trigonal Ga2SbAs(01-13) surface (P3m1) was studied in ML-r2SCAN+rVV10, where its surface energy γ equals 0.7 J m⁻².
Within ML-DFT (r2SCAN), tetragonal BaGe2Bi4Pd2Au6(114) surface (I4/mmm) is found to have a surface energy γ of 0.6 J m⁻².
Within ML-DFT (PBEsol), the (3-2-12) surface of Ti6N7 (R-3) is found to have a surface energy γ of 1.4 J m⁻².
The (01-12) surface of La4ZrN4 (R-3m) was studied in ML-DFT (r2SCAN), where its surface energy γ equals 0.8 J m⁻².